Q: What does ML-r²SCAN with HSE06 band edges give for the NbN/Si(001) contact, with Ti segregation (remark: this method failed a lab check)?
A: The n-type Schottky barrier is 0.5 eV.

Task: estimate the ML-r²SCAN with HSE06 band edges result for the TaAl3/Si(001) contact, with Zr segregation (remark: this method failed a lab check).
Answer: n-type Schottky barrier 0.3 eV

Task: estimate the ML-r²SCAN with HSE06 band edges result for the ScAl3/InP(001) contact (remark: this method failed a lab check).
Answer: n-type Schottky barrier 0.2 eV

Q: What does ML-r²SCAN with HSE06 band edges give for the ZrMo2/ZnO(000-1) contact (remark: this method failed a lab check)?
A: The n-type Schottky barrier is 0.1 eV.

Q: What does ML-r²SCAN with HSE06 band edges give for ScAg on 4H-SiC(0001) (remark: this method failed a lab check)?
A: The n-type Schottky barrier is 1.4 eV.

Task: estimate the ML-r²SCAN with HSE06 band edges result for the Zr3Ir/SiGe(110) contact (remark: this method failed a lab check).
Answer: n-type Schottky barrier 0.5 eV

Task: estimate the ML-r²SCAN with HSE06 band edges result for the CoAs/Si(001) contact, with As segregation (remark: this method failed a lab check).
Answer: n-type Schottky barrier 0.4 eV

Q: What does ML-r²SCAN with HSE06 band edges give for the ScIn3/SiGe(001) contact (remark: this method failed a lab check)?
A: The n-type Schottky barrier is 0.3 eV.

Task: estimate the ML-r²SCAN with HSE06 band edges result for the ScGa2/SiGe(001) contact (remark: this method failed a lab check).
Answer: n-type Schottky barrier 0.3 eV

Task: estimate the ML-r²SCAN with HSE06 band edges result for YAg on β-Ga2O3(001) (remark: this method failed a lab check).
Answer: n-type Schottky barrier -0.1 eV

Q: What does ML-r²SCAN with HSE06 band edges give for Zr2Cu on InGaAs2(001) (remark: this method failed a lab check)?
A: The n-type Schottky barrier is -0.2 eV.

Q: What does ML-r²SCAN with HSE06 band edges give for the NiGa/AlN(000-1) contact (remark: this method failed a lab check)?
A: The n-type Schottky barrier is 2.5 eV.